Estimates for ideal, clean interfaces

Ac(110)/Pb2ZrTiO6(100) [perovskite (110)] interface
functional: ML-r2SCAN+rVV10
remark: this method failed a lab check: work of separation
ideal work of separation: 2.8 J/m²

Rh(100)/Cr3C(011) interface
functional: ML-r2SCAN+rVV10
ideal work of separation: 5.5 J/m²

W(110) coating on MgTiO3(10−14)
functional: ML-r2SCAN+rVV10
remark: this method failed a lab check: a work of adhesion's change between two substrates
ideal work of separation: 1.6 J/m²

Rh(111)/Tl2PtCl6(111) interface
functional: ML-r2SCAN+rVV10
remark: this method failed a lab check: work of separation
ideal work of separation: 1.1 J/m²

Zn(0001)/RbAlF4(100) interface
functional: ML-r2SCAN+rVV10
remark: this method failed a lab check: work of separation
ideal work of separation: 0.3 J/m²

Fm-3m LiBr(110) on P42/mnm MgF2(100)
functional: ML-r2SCAN+rVV10
ideal work of separation: 0.4 J/m²

hexagonal NbN(10-10)/BaAg5(10-10) interface
functional: ML-r2SCAN+rVV10
ideal work of separation: 1.8 J/m²

Ba4Sb2O(001)/Ba2OTe(001) interface
functional: ML-r2SCAN+rVV10
ideal work of separation: 0.7 J/m²